Estimates, from a fitted model

For each compound: ML-estimated E_g [electron volts]; ML-estimated Debye temperature [K]; ML-estimated volume per atom [Å³]; ML-estimated rigidity modulus [GPa]; ML-estimated highest phonon frequency [cm-1]
Hg₄As₂Br₃ is 1.6, 126, 27.8, 11.2, 230
K₂Zn₃Te₄ is 2.5, 169, 31.1, 12.0, 200
SrLa2Te5O14 is 3.8, 267, 16.21, 26.2, 760
Mg3Bi2Te6 is 0.58, 192, 30.8, 20.0, 210
Nd₂GeTe₅ is 0.45, 195, 30.1, 22.3, 200
Cu₁.₆Zn₁.₂Cd₀.₀₅Sn₀.₉₈Se₄ is 1.1, 243, 23.3, 24.5, 230
MnS₁.₉₇Se₀.₀₃ is 2.0, 350, 18.98, 35.7, 470
Bi2WCl2O11 is 3.8, 224, 14.80, 19.0, 1100
SrSb₂P₂O₁₁ is 4.1, 417, 13.18, 41.5, 1100
HgCo₂O₄ is 1.6, 342, 10.70, 52, 680
KV₂F₇ is 3.8, 381, 13.37, 29.3, 610
CuGa₀.₄₉In₀.₅₁S₂ is 1.9, 307, 20.0, 30.6, 360
K3NaMnBr6 is 4.5, 170, 31.7, 8.6, 190
Rb2HfCl6 is 5.3, 161, 29.1, 8.0, 320
GeIn₆Te₁₀ is 0.9, 160, 34.3, 12.8, 210
K₁.₇Cs₀.₃SnAu₂S₄ is 2.8, 141, 27.6, 8.4, 370
BeGeSb₂ is 0.70, 310, 24.8, 37.4, 500
orthorhombic KY(SiO₃)₂ [Pnma, No. 62] is 6.8, 482, 14.36, 39.7, 1100
SrLa2Ti7Fe2O20 is 1.7, 557, 11.28, 84, 800
Yb(BiS₂)₂ is 0.9, 193, 24.8, 22.9, 290
Cs₃AsW₃O₁₃ is 3.5, 251, 16.97, 24.8, 1000
Ce₃Bi₄Cu₃ is 0.13, 226, 24.9, 40.0, 190
Sm₄H₂SO₁₀ is 5.4, 370, 12.77, 41.9, 2000
KPd₀.₂Cu₁.₈I₃ is 2.1, 129, 32.2, 7.7, 200
FeGa₂.₉₆Al₀.₀₄ is 0.41, 411, 16.07, 71, 350
Cd₀.₈Al₀.₃In₁.₈Na₀.₁Te₄ is 1.3, 160, 34.2, 13.7, 280
Ti0.85Zr0.15S2 is 0.78, 326, 19.67, 28.1, 380
SrCe₂Te₄ is 1.4, 182, 34.3, 21.0, 170
Bi₂Cd₃Se₂Cl₈ is 2.9, 166, 26.3, 12.2, 270
K₂ZrF₂(SeO₃)₂ is 4.8, 286, 16.31, 19.6, 860
TiCu₂Au₂S₄ is 1.4, 234, 19.20, 26.1, 410
Si₂H₆O₀.₀₆S₀.₉₄ is 5.5, 244, 14.42, 5.1, 2600